## Sr3SeS2 [No. 164], Br_{Se}
ML-r2SCAN with HSE06 band edges results
remark: further charges may be stable
(0/+1) thermodynamic transition level above the valence band edge: 3.15 eV

## CdIn2GeAs4 [I-42m], O on As's site
ML-HSE06 results
remark: further charges may be stable
(0/+1) thermodynamic transition level above the valence band edge: 0.46 eV

## YGa6Sb3Se3S3 [No. 186], Y_{Sb}
ML-r2SCAN+rVV10 with HSE06 band edges results
remark: further charges may be stable
(0/+1) thermodynamic transition level above the valence band edge: 0.30 eV

## Ba3MgNb2O9 [P-3m1], Li on Mg's site
ML-r2SCAN with HSE06 band edges results
remark: further charges may be stable
(0/+1) thermodynamic transition level above the valence band edge: 0.63 eV

## BaCu2O2 [No. 141], Zr_{Ba}
ML-DD-RSH-CAM results
remark: further charges may be stable
(0/+1) thermodynamic transition level above the valence band edge: 2.91 eV

## Ag2In2Se3S [No. 5], Sr_{Ag}
ML-HSE06 results
remark: further charges may be stable
(0/+1) thermodynamic transition level above the valence band edge: 1.12 eV

## CaZn2As2 [No. 164], Al_{Zn}
ML-r2SCAN with HSE06 band edges results
remark: further charges may be stable
(0/+1) thermodynamic transition level above the valence band edge: 1.29 eV

## Na3AgO2 [No. 72], Mg_{Na}
ML-r2SCAN with HSE06 band edges results
remark: further charges may be stable
(0/+1) thermodynamic transition level above the valence band edge: 2.03 eV

## Ba4MgSi2N6 [No. 70], As_{Si}
ML-r2SCAN with HSE06 band edges results
remark: further charges may be stable
(0/+1) thermodynamic transition level above the valence band edge: 2.24 eV

## RhAsO4 [C2/c], V on Rh's site
ML-r2SCAN with HSE06 band edges results
remark: further charges may be stable
(0/+1) thermodynamic transition level above the valence band edge: 1.33 eV

## CsNaTe [No. 129], Ba_{Cs}
ML-r2SCAN+rVV10 with HSE06 band edges results
remark: further charges may be stable
(0/+1) thermodynamic transition level above the valence band edge: 2.84 eV

## Ba2MgBiSb [Cmc21], Sb vacancy
ML-HSE06 results
remark: further charges may be stable
(0/+1) thermodynamic transition level above the valence band edge: 1.14 eV

## ZnMn4O5 [I4/m], Zn vacancy
ML-HSE06 results
remark: further charges may be stable
(0/+1) thermodynamic transition level above the valence band edge: 0.14 eV

## BaSbO2Cl [No. 63], Co_{Sb}
ML-HSE06 results
remark: further charges may be stable
(0/+1) thermodynamic transition level above the valence band edge: 0.04 eV

## ordered Ge0.625Si0.375 [No. 215], In_{Ge}
ML-HSE06 results
remark: further charges may be stable
(0/+1) thermodynamic transition level above the valence band edge: 0.01 eV

## IrSbSe [P213], As on Se's site
ML-r2SCAN with HSE06 band edges results
remark: further charges may be stable
(0/+1) thermodynamic transition level above the valence band edge: 0.15 eV